Machine-learning estimates, not calculations

Formula	Method	Remark	Ideal work of separation (W_sep) [J/m²]
BiNbO₄(010) covered by Al(100)	surrogate r2SCAN+rVV10	this method failed a lab check: work of separation	0.39